Compound, Theory, Remark, Formation energy [eV per atom]
"Mn–Co–B–P amorphous alloy (39 at.% Mn, 28 at.% Co, 18 at.% B and 15 at.% P)", ML-r2SCAN meta-GGA, a learned potential made the glass, -0.2
a-Si0.65Ca0.2Ti0.15Ox, ML-r2SCAN+rVV10, a learned potential made the glass, -3.1
"Fe–Zr–B amorphous alloy (63 at.% Fe, 5 at.% Zr and 32 at.% B)", ML-r2SCAN meta-GGA, a learned potential made the glass, -0.1
amorphous In49Sb21Ga13Te17, ML-r2SCAN+rVV10, a learned potential made the glass, -0.1
amorphous silicon barium oxynitride (Si0.83Ba0.17O0.547N0.855), ML-r2SCAN+rVV10, a learned potential made the glass, -1.8
"a-Al–In–Te (31 at.% Al, 19 at.% In and 50 at.% Te)", ML-r2SCAN+rVV10, a learned potential made the glass, -0.4
amorphous silicon hafnium magnesium oxynitride (Si0.54Hf0.4Mg0.06O1.363N0.385), ML-r2SCAN+rVV10, a learned potential made the glass, -2.8
amorphous Sn54Al38Mg8 oxide, ML-r2SCAN+rVV10, a learned potential made the glass, -2.3